Surrogate-model predictions

Mo(110) on La2Zr2O7(110); estimated r2SCAN+rVV10 (remark: this method failed a lab check: work of separation); work of separation: 1.1 J/m²
Al-terminated 211 MAX-type Ti2AlC(0001) covered by Al(001); estimated r2SCAN+rVV10 (remark: this method has passed no lab check, and failed one on pairs that react); work of separation: 2.2 J/m²
TiGa3(112) on Ti2AlC(0001); estimated r2SCAN+rVV10; work of separation: 3.9 J/m²
KI(100) on RbLuO2(10-14); estimated r2SCAN+rVV10; work of separation: 0.3 J/m²
HfW2(100) on Sr2Sn(001); estimated r2SCAN+rVV10 (remark: this method failed a lab check: work of separation); work of separation: 2.1 J/m²
CoB(001) on Ti2O(01-11); estimated r2SCAN+rVV10; work of separation: 4.3 J/m²
Co2MnGa(110) on Nb3Si2(100); estimated r2SCAN+rVV10; work of separation: 4 J/m²
P41212 Ti5Si4(101) on P6422 TaSi2(10-10); estimated r2SCAN+rVV10; work of separation: 3.7 J/m²
C2/m Ni3Sn4(100) on I-42d MgGeP2(001); estimated r2SCAN+rVV10 (remark: this method failed a lab check: work of separation); work of separation: 2 J/m²
SrS2(112) on Rb2O(110); estimated r2SCAN+rVV10; work of separation: 0.9 J/m²
spinel-type ZnAl2O4(001) covered by Mg(0001); estimated r2SCAN+rVV10 (remark: this method failed a lab check: a work of adhesion's change between two substrates); work of separation: 1 J/m²
P42/nmc HfO2(100) on R-3c GaF3(01-12); estimated r2SCAN+rVV10; work of separation: 0.9 J/m²
Pt3Sn(111) on Ta-ended TaN(10−11) (tungsten carbide structure); estimated r2SCAN+rVV10 (remark: this method has passed no lab check, and failed one on pairs that react); work of separation: 4.3 J/m²
Ti6O(10-10) on Mo5Si3(100); estimated r2SCAN+rVV10; work of separation: 5.2 J/m²
CrB4(101) on Cu2WS4(001); estimated r2SCAN+rVV10 (remark: this method failed a lab check: work of separation); work of separation: 1.1 J/m²
YbIn(111) on HfB2(10-11); estimated r2SCAN+rVV10; work of separation: 2.7 J/m²
SrSn(001) on Lu2Si2O7(010); estimated r2SCAN+rVV10 (remark: this method failed a lab check: work of separation); work of separation: 1 J/m²
Pm-3m KMgF3(110) on I-42d ZnSnAs2(110); estimated r2SCAN+rVV10; work of separation: 0.7 J/m²
Fm-3m Li3Sb(111) on I4122 CdAs2(100); estimated r2SCAN+rVV10; work of separation: 1 J/m²
P4/mmm MnIr(110) on F-43m BeSe(110); estimated r2SCAN+rVV10 (remark: this method failed a lab check: work of separation); work of separation: 1.7 J/m²
YP(100) on SrTiN2(001); estimated r2SCAN+rVV10 (remark: this method failed a lab check: work of separation); work of separation: 1.4 J/m²
ZnSnP2(100) on CaS(100); estimated r2SCAN+rVV10; work of separation: 0.4 J/m²
β-W(100) on TaN(10-10) [P-6m2]; estimated r2SCAN+rVV10; work of separation: 3.7 J/m²
hexagonal La(0001) on MoP(10-10); estimated r2SCAN+rVV10; work of separation: 3.5 J/m²
V2AlC(0001) on PdAs2(111); estimated r2SCAN+rVV10; work of separation: 3.8 J/m²
Nb2GaC(0001) on LaCuO3(11-20); estimated r2SCAN+rVV10; work of separation: 6.4 J/m²
Zr(0001) on AlSb(111)B; estimated r2SCAN+rVV10 (remark: this method failed a lab check: work of separation); work of separation: 2.9 J/m²
Ho(0001) on Fe3Al2Si3(001); estimated r2SCAN+rVV10 (remark: this method failed a lab check: work of separation); work of separation: 3.4 J/m²
WB(112) on LaGa2(10-12); estimated r2SCAN+rVV10; work of separation: 2.7 J/m²
BaSnO3(110) on Ba2In2O5(100); estimated r2SCAN+rVV10; work of separation: 2.3 J/m²
Ta3S2(010) on BP(110); estimated r2SCAN+rVV10 (remark: this method failed a lab check: work of separation); work of separation: 1.2 J/m²
β-NaFeO2-type LiGaO2(100) covered by Cd(0001); estimated r2SCAN+rVV10 (remark: this method failed a lab check: a work of adhesion's change between two substrates); work of separation: 1.1 J/m²